Compound & Space group & System & Method & Result \\
\hline
Ba2Ga6Sn3 & P-62m & - & ML-r2SCAN & reflectance at a wavelength of 633 nm 63 % \\
ThCuBi & P$\bar{6}$2m & - & ML-r2SCAN+rVV10 & DOS at the Fermi level 0.30 per eV per atom \\
CuCa$_{2}$MnO$_{5}$ & I4/mcm & for T = 300 K & ML-r2SCAN+U & κ$_{lat}$ (grain size 100 nm) 2.7 W/m-K \\
Cs$_{2}$NaTlSb$_{2}$ & Ibam & - & ML-r2SCAN+rVV10 shifted to the HSE06 gap & direct optical absorption coefficient α at λ = 589 nm 25 per μm \\
rhombohedral B1 Cu1 Nb2 Sr2 Ti2 & R-3m & - & ML-r2SCAN & opaque-surface solar absorptance α$_{sol}$ 45 % \\
InPd$_{2}$V$_{6}$ & C2/m & - & ML-r2SCAN & opaque-surface solar absorptance α$_{sol}$ 40 % \\
BaFe$_{2}$Ge$_{2}$ & C2/m & - & ML-r2SCAN & electrical resistivity times electron MFP 46 ×10⁻¹⁶ Ω m² \\
NaAgPb$_{2}$F$_{6}$ & Pm & - & ML-r2SCAN shifted to the HSE06 gap+SOC & reciprocal dispersive power 33 \\